* (1-20) Ca2Fr2MgS4 surface in P-1, #2, from the bulk band edges: ML-r2SCAN+rVV10 E_vac − E_VBM 4.41 eV